Machine-learning estimates, not calculations

cubic Sc2O3 (Ia-3), interstitial Co atom immediately neighbouring one H atom in an interstitial position by ML-estimated HSE06 (remark: shallow levels aren't counted) -> 0/-1 level relative to the VBM 5.12 eV
rutile SnO2, P on O's site next to Ta on Sn's site by ML-predicted HSE06 -> pair binding energy at total charge +6 -1.13 eV
α-Al2O3, interstitial Co atom next to the F_O substitutional defect by estimated HSE06 (remark: shallow levels aren't counted) -> ε(+2/+1) − E_V 6.07 eV
β-Si3N4, Na_i defect next to a vacancy on the Si sublattice by surrogate HSE06 -> binding energy evaluated at the valence band's top 0.97 eV
NiSi2 (Fm-3m), C hopping via vacancies, fluorite-type, on Si's site, paired with a vacancy of Si by ML-predicted r2SCAN -> kinetic barrier to long-range diffusion 1.6 eV
wurtzite AlN, Nb_Al-Zr_Al complex by surrogate HSE06 -> association energy for Nb_Al(-1) + Zr_Al(-1) → Nb_Al–Zr_Al(-2) 1.31 eV
monoclinic ZrO2, Cu_i interstitial beside arsenic on the oxygen site by ML-HSE06 (remark: shallow levels aren't counted) -> transition level for +7/+6 relative to the VBM 1.25 eV
wurtzite ZnO (P63mc), H at an interstitial site adjacent to one Ga atom in place of a host O atom by surrogate HSE06 (remark: shallow levels aren't counted) -> transition level above valence band (+2/0) 1.18 eV
4H-SiC, P on C's site next to a vacancy of Si by estimated HSE06 (remark: shallow levels aren't counted) -> energy of the 0/-1 transition below the conduction band bottom 1.4 eV
germanium, interstitial Li next to an interstitial Fe atom by ML-estimated HSE06 -> binding energy in the neutral charge state 0.19 eV
β-Ga2O3, nearest-neighbor pair of a Ni interstitial and Cl on the O site by surrogate HSE06 -> pair binding energy at total charge +1 0.08 eV
quartz (SiO2) (P3221), single Cd atom replacing Si immediately neighbouring As substituting for Si by estimated HSE06 (remark: shallow levels aren't counted) -> location of ε(+1/0) above the valence band edge 0.89 eV